Approximate values from a learned model (not calculations)

[ML-r²SCAN] Re₂Hg₅O₁₀ (space group P2₁/c), (001) facet: E_vac − E_VBM = 7.06 eV
[ML-r²SCAN] Mg₂NH (space group Fd3̄m), (100) facet: E_vac − E_VBM = 4.18 eV
[ML-r²SCAN+rVV10] TiGa₂CdAs₄ (space group I4̄2m), (102) facet: E_vac − E_VBM = 5.19 eV
[ML-r²SCAN+rVV10] PdRb₂O₃ (space group Cmc2₁), (110) facet: E_vac − E_VBM = 2.93 eV